Approximate values: calculated results with some random noise added.

Method: approximate DFT (r2SCAN); property: ΔE (main interface site → interstitial site in Si interior); structure: interstitial bromine at the interface of Si$_{0.5}$Ge$_{0.5}$ grown on (001)-oriented silicon (sheet concentration of 1.69×10¹⁴ atoms/cm²) (remark: the alloy is an ordered stand-in); value: 0.21 eV.
Based on approximate hybrid DFT (HSE06), the substitutional impurity energy on the silicon site in the bulk region of Si$_{0.75}$Ge$_{0.25}$, referenced to the principal interface site for Pb substituting for Ge or Si at the Si/Si$_{0.75}$Ge$_{0.25}$(001) interface (sheet concentration of 1.66×10¹⁴ atoms/cm²) (remark: the alloy is an ordered stand-in) is estimated at 0.04 eV.
We report the approximate DFT (r2SCAN) substitutional impurity energy in the first atomic plane of silicon, referenced to the principal interfacial site for substitutional N on Ge or Si sites at the Si$_{0.5}$Ge$_{0.5}$/Si(110) interface (sheet concentration of 1.19×10¹⁴ atoms/cm²) (remark: another sort of site lies lower; the alloy is an ordered stand-in) as about 0.0 eV.
For the relative energy E$_{rel}$ at the arsenic site in the 1st atomic plane of In$_{0.25}$Ga$_{0.75}$As (main interface site taken as zero) for substitutional Se on the As site at the In$_{0.25}$Ga$_{0.75}$As/GaAs(001) interface (sheet concentration of 1.56×10¹⁴ atoms/cm²), the approximate hybrid DFT (HSE06) value is about 0.00 eV.
Approximate hybrid DFT (HSE06) predicts the substitutional impurity energy on the gallium site in the bulk region of GaSb, referenced to the principal interface site for substitutional Al on the Ga site at the InAs/GaSb(001) interface (sheet concentration of 1.33×10¹⁴ atoms/cm²) to be about 0.05 eV.
Density functional theory with approximate hybrid DFT (HSE06) puts the E(interstitial at interface) − E(main interface site) for interstitial sodium at the interface of Si$_{0.75}$Ge$_{0.25}$ grown on (001)-oriented silicon (sheet concentration of 1.69×10¹⁴ atoms/cm²) (remark: the alloy is an ordered stand-in) at about 0.00 eV.
If approximate hybrid DFT (HSE06) is used for Sb_Ge at the GaAs/Ge(001) heterointerface (sheet concentration of 1.55×10¹⁴ atoms/cm²), the resulting energy for Ge-site substitution in the second atomic layer of Ge with respect to the main interfacial site is -0.07 eV.
In the approximate DFT (r2SCAN) description of manganese substituted for aluminum or indium at the interface between In$_{0.5}$Al$_{0.5}$As and the InP(001) substrate (sheet concentration of 1.43×10¹⁴ atoms/cm²), the E(In site, 7th InP atomic layer) − E(main interface site) is 0.07 eV.
The energy for Ge-site substitution in the second atomic layer of Ge with respect to the main interfacial site obtained with approximate DFT (r2SCAN) for Tl in place of Ge or Si at the interface of Ge on Si(001) (1.69×10¹⁴ per cm²) is about -0.04 eV.
For reference, the approximate DFT (r2SCAN) substitutional impurity energy on the silicon site in the bulk region of Si$_{0.5}$Ge$_{0.5}$, referenced to the principal interface site for substitutional Pb on Ge or Si sites at the Si$_{0.5}$Ge$_{0.5}$/Si(110) interface (sheet concentration of 1.19×10¹⁴ atoms/cm²) (remark: the alloy is an ordered stand-in) is about 0.03 eV.
For reference, the approximate DFT (r2SCAN) E(Si site, 3rd atomic layer of Si) − E(main interface site) for substitutional Te on Ge or Si sites at the Si$_{0.5}$Ge$_{0.5}$/Si(111) interface (sheet concentration of 1.95×10¹⁴ atoms/cm²) (remark: the alloy is an ordered stand-in) is 0.01 eV.
